{"compound": "SrF₂(110) (Fm-3m)/RuSb₂(010) (Pnnm) junction", "method": "ML-r2SCAN+rVV10", "minimum atom–atom distance between film and substrate [angstrom]": 2.6}
{"compound": "LaCu₃Al₂", "space_group": "Amm2", "method": "ML-r²SCAN", "worst-axis ρ0λ [×10⁻¹⁶ Ω m²]": 21}
{"compound": "Lu₄V₄Ge₃Si", "space_group": "Pm", "method": "ML-r²SCAN", "magnitude of the spin polarization at the Fermi level [%]": 0}
{"compound": "Cs₂Li₁₄Sn₃O₁₄", "space_group": "Immm", "method": "ML-r2SCAN shifted to the HSE06 gap", "Abbe number (νd)": 44}